# Output of a DFT surrogate for real and hypothetical materials (not simulated directly)

Formula & Symmetry & System & Theory & Remark & Result \\
\hline
C$_{7}$H$_{6}$O$_{4}$S & P2$_{1}$/c & - & ML-r2SCAN+U & without LO-TO splitting & ω$_{max}$(Γ) 3217 cm-1 \\
bcc Mg & - & dilute solid solution of ruthenium & ML-r2SCAN & - & solution energy relative to the elemental solute 0.14 eV \\
HfSn/InAlP$_{2}$(110) stack & - & - & ML-r2SCAN with HSE06 band edges & this method failed a lab check & electron barrier height 0.94 eV \\
MoO$_{2}$(−101) (tugarinovite structure)/In(101) interface & - & - & ML-r2SCAN+rVV10 & this method failed a lab check & work of separation 0.67 J/m^2 \\
AgMg2InSe4 & Cm & Ag vacancy, in the growth that favours it most & ML-r2SCAN+rVV10 with HSE06 band edges & further charges may be stable & energy of defect formation with the Fermi level at the gap centre 0.42 eV \\
Cmcm BaPd(010) on a P4$_{2}$/nmc ZrO$_{2}$(001) substrate, fit 2 & - & - & ML-r2SCAN+rVV10 with HSE06 band edges & this method failed a lab check & electron barrier height 0.59 eV \\
Cs$_{2}$LiSn$_{8}$Au$_{14}$S$_{14}$Br$_{19}$ & P2$_{1}$/c & (100) slab, from the bulk band edges & ML-HSE06 & - & ionization potential 6.43 eV \\
β-Ga$_{2}$O$_{3}$/β-Ga$_{0.5}$Al$_{1.5}$O$_{3}$, strained to β-Al$_{1.5}$In$_{0.25}$Ga$_{0.25}$O$_{3}$ (−201) & - & - & an ML model of a dielectric-dependent hybrid with spin–orbit coupling & this method failed a lab check & conduction band lineup (β-Al$_{1.5}$Ga$_{0.5}$O$_{3}$ measured from β-Ga$_{2}$O$_{3}$) 1.26 eV \\